Estimates, from a fitted model

ML-estimated compression modulus [GPa]:
PrNiAs: 97
Ca1.96Sr0.04Mn3O8: 138
Nb2SeCl: 71
Pr3N5: 121
Ni3Rb: 56
Er2Ge4N6C: 120
CoTbGe3 (I4mm, #107): 102
Mn2EuSr4AsO12: 132
Rh8As: 246
Au4Zn3F18: 24.9
CaTbO3: 126
PbScO2I: 48.9
MgAl2F8: 91
aluminum arsenite (AlAsO3): 51
AuCoRe: 233
ZrS2Cl12 (Fdd2, #43): 8.9